Estimates only: a machine-learned model predicted what each named method would give, and no value below is a calculation or measurement. Some random noise has been added.

As for bixbyite Y2O3 containing Au at a site normally held by Y and one N atom in an interstitial position as nearest neighbours, the pairing energy (isolated neutral defects minus neutral pair, positive if bound) with estimated HSE06 comes out at 1.99 eV.
For substitutional Zr on the Cd site and one Ta atom in an interstitial position side by side in CdTe, estimated HSE06 gives the neutral complex binding energy as 1.77 eV.
The predicted pairing energy (isolated neutral defects minus neutral pair, positive if bound) for a single F atom replacing O immediately neighbouring one Pt atom in an interstitial position in monoclinic ZrO2, using estimated HSE06, is 0.1 eV.
With estimated HSE06, the neutral binding energy (referenced to the two isolated neutral defects, positive if pairing is favoured) for the Ti interstitial next to one vanadium atom in place of a host Hf atom in hafnon, HfSiO4 is 3.8 eV.
For the binding energy for an empty O lattice site in GeO2 (P3121) after capturing an interstitial Zn atom (remark: all defects neutral), the estimated HSE06 value is 1.63 eV.
The estimated HSE06 data give the defect-pair binding energy for the 1NN complex of substitutional Sr on the Mo site with a single Sc interstitial in bulk 2H-MoS2 (remark: all defects neutral) as 2.1 eV.
